Y₄RuSe₃ (space group #129) by ML-r2SCAN+rVV10 → K0 77 GPa
Pmmn Cu3Sn(100) on P-3m1 Ba5Ta4O15(0001) by ML-r2SCAN+rVV10 (remark: this method failed a lab check) → ideal work of separation (W_sep) 0.50 J/m2
Zr₂Rh₂Ga (space group #71) by ML-r2SCAN meta-GGA → heat of formation -0.82 eV per atom
K₂Ca₅Ag₃As₅O₂₀ (space group #1) by ML-r2SCAN meta-GGA (remark: without LO-TO splitting) → maximum zone-center phonon frequency (no LO-TO splitting) 858 cm-1
glassy As₃₇Ge₃₄Nb₈Si₂₁ by ML-r2SCAN with HSE06's shift (remark: a learned potential made the glass; this method failed a lab check) → estimated Eg (Tauc) 0.92 eV
H₈C₈N₃ClO₅ (space group #2) by ML-r2SCAN, quasi-harmonic to first order → mean linear thermal expansion coefficient at room temperature from r2SCAN 22.5 ×10⁻⁶ K⁻¹
Ta₅VCa₂ (space group #115) by ML-r2SCAN meta-GGA → ωp 2.57 eV
BeInAlSiS₆ (space group #144), H interstitial by ML-r2SCAN with HSE06 band edges (remark: further charges may be stable) → (0/-) thermodynamic transition level above the valence band edge 2.19 eV
Sb₂S₃(100) covered by CaO(100) by ML-r2SCAN+rVV10 (remark: this method failed a lab check) → ideal work of separation (W_sep) 0.35 J/m2
Ga₃Zr in contact with HfO₂, with 7 O/nm² at the interface by ML-r2SCAN meta-GGA (remark: a learned potential made the glass) → unrelaxed W_sep 3.27 J/m2
M'-HoTaO₄, O self-interstitial by ML-r2SCAN with HSE06 band edges (remark: further charges may be stable; 4f levels left out) → (+/0) thermodynamic transition level above the valence band edge 0.87 eV
Fm-3m Li2Te(111) on R-3m RbNdS2(10-14) by ML-r2SCAN+rVV10 with HSE06 band edges (remark: 4f levels left out) → ΔEv (Li₂Te relative to RbNdS₂) 0.81 eV
C10H6Cu3N16O4 (space group P21/c), neutral H vacancy, H-rich by ML-r2SCAN+rVV10 → E_f 1.75 eV
TaSiIr (space group P2) by ML-HSE06 hybrid DFT → estimated VBM–CBM gap 0.00 eV
C₈H₂₀N₁₄Ni (space group #2) by ML-r2SCAN+rVV10 → valence-band hole effective mass 8.4 m0
(111) CuAl₁₂ surface (space group #204) by ML-r2SCAN meta-GGA → work function φ 4.13 eV
Zr2Ti3Mo5O25 (space group P4/mmm) by ML-r2SCAN+rVV10 → heat of formation -2.66 eV per atom
β-Al₀.₂₅In₀.₂₅Ga₁.₅O₃/β-AlIn₀.₂₅Ga₀.₇₅O₃ (substrate: β-Sc₂O₃(010)) by an ML model of a dielectric-dependent hybrid + spin-orbit coupling (remark: this method failed a lab check) → ΔEv (β-Al₀.₂₅In₀.₂₅Ga₁.₅O₃ relative to β-AlIn₀.₂₅Ga₀.₇₅O₃) 0.11 eV
(0001) ScZrCu₂As₃ surface (space group #160) by ML-r2SCAN meta-GGA → E_surf 0.55 J/m2
SrHf(BO₃)₂ (space group #163) by ML-r2SCAN+rVV10 (remark: without LO-TO splitting) → maximum zone-center phonon frequency (no LO-TO splitting) 1252 cm-1
Ru3Rh on amorphous SiO2 by ML-r2SCAN meta-GGA (remark: a learned potential made the glass; this method failed a lab check) → EWF 4.45 eV
Bi₂Se₃ (space group #12), Bi self-interstitial, under the most favorable growth conditions for the defect by ML-r2SCAN+rVV10 with HSE06 band edges (remark: further charges may be stable) → formation energy (EF = Eg/2) 0.19 eV
Zn0.4375Cd0.5625Se0.75Te0.25/In0.5625Ga0.4375P on GaAs(001) by ML-HSE06 + spin-orbit coupling (remark: this method failed a lab check) → ΔEc (In₀.₅₆₂₅Ga₀.₄₃₇₅P relative to Zn₀.₄₃₇₅Cd₀.₅₆₂₅Se₀.₇₅Te₀.₂₅) 0.32 eV
Sc₃InGa₂O₉ (space group #139) by ML-HSE06 hybrid DFT → estimated VBM–CBM gap 3.54 eV